P-3m1 PtTe2(0001) on P42/mnm Bi2MgO6(110) | ML-r2SCAN+rVV10 (remark: this method failed a lab check) | work of separation 1.33 J/m²
R-3m KLaS2(10-14) on Immm CsO(010) | ML-r2SCAN+rVV10 (remark: this method failed a lab check) | work of separation 0.53 J/m²
InPSe3O in P1, no. 1 | ML-r2SCAN+rVV10 | bulk modulus 24.3 GPa
Nd2InTe(331) surface in Fm-3m, no. 225 | ML-r²SCAN | surface energy 0.61 J/m2
Ti host with F solute at T = 600 K | ML-r²SCAN | free energy of segregation to grain boundaries -0.17 eV
amorphous Si0.21C0.38H0.41 (ρ = 1.862 g/cm³) | ML-r²SCAN (remark: a learned potential made the glass) | static dielectric constant 5.53
amorphous ZrO2-Sc2O3-HfO2 (23.9 mol% HfO2 and 13.6 mol% Sc2O3, balance ZrO2) | ML-r2SCAN+rVV10 (remark: a learned potential made the glass) | density 6.05 g/cm³
GdScO3(100) covered by TeO3(01-12) | ML-r2SCAN+rVV10 with HSE06 band edges (remark: 4f levels left out) | valence offset (film less substrate) -0.89 eV
GeAsSe(001)/Mg2Sn(110) | ML-r2SCAN+rVV10 (remark: this method failed a lab check) | work of separation 0.41 J/m²
amorphous HfO2-ZrO2-MgO (27 mol% ZrO2 and 22 mol% MgO, balance HfO2) | ML-r²SCAN (remark: a learned potential made the glass) | static dielectric constant 19.3
MgAlZnAgSe4 in P2_1, no. 4, Ag–Mg antisite pair, charge: 0 | ML-r2SCAN+rVV10 | energy to exchange two nearby atoms 0.25 eV
β-Al0.5In0.25Ga1.25O3/β-(AlxGa1−x)2O3 (x = 0.25) on β-Al1.5Ga0.5O3(−201) | an ML model of a dielectric-dependent hybrid with spin–orbit coupling (remark: this method failed a lab check) | electron barrier from the first layer into the second 0.18 eV
CdAuS2 in P-1, no. 2 | ML-HSE06 with spin–orbit coupling | mean electron mass 0.38 m_e
PrPt2(100)/Si(110), coincidence cell 2 | ML-r2SCAN+rVV10 (remark: this method failed a lab check) | work of separation 3.04 J/m²
BaMg2Sb2(0001)/LaSeF(10-10) | ML-r2SCAN+rVV10 (remark: this method failed a lab check) | work of separation 0.67 J/m²
KGeTaO5 in Pna21, (110) surface, from the bulk band edges | ML-r²SCAN | ionization energy 7.11 eV